# Output of a DFT surrogate for materials that may not exist

Calculations on the InP–InxAl1−xAs (x = 0.125) heterointerface (substrate: Si0.75Ge0.25(001)) with ML-HSE06 with spin–orbit coupling (remark: this method failed a lab check) yield a VBO (InP relative to In0.125Al0.875As) of 0.12 eV. With an ML model of a dielectric-dependent hybrid with spin–orbit coupling, we obtain for the β-AlGaO3–β-AlInxGa1−xO3 (x = 0.5) heterointerface (substrate: β-Al0.5In0.5GaO3(010)) (remark: this method failed a lab check) a VBO (β-AlGaO3 relative to β-AlIn0.5Ga0.5O3) of 0.09 eV. With ML-r2SCAN+rVV10, we obtain for Ca4Te3S in P-4m2 a heat of formation of -1.79 eV atom⁻¹. With ML-r2SCAN+rVV10 with HSE06 band edges, we obtain for I4/mmm Sr2TiO4(001) on P21/c As2S3(010) a VBO (Sr2TiO4 relative to As2S3) of 0.63 eV. With ML-r2SCAN, we obtain for ZrP2O7 in P-1 (at 300 K) an isotope-pure lattice thermal conductivity (LTC) of 1.88 W m-1 K-1. With ML-r2SCAN+rVV10, we obtain for the cubic ZnS(110)/ZnWO4(010) interface (remark: this method failed a lab check) an ideal work of separation of 0.49 J/m². With ML-r2SCAN, we obtain for Pd-doped Au at 700 K a free energy of grain boundary segregation of -0.06 eV. With ML-r2SCAN with HSE06 band edges, we obtain for VB2 on an InP(001) substrate (remark: this method failed a lab check) a Schottky barrier to the conduction band of 0.29 eV.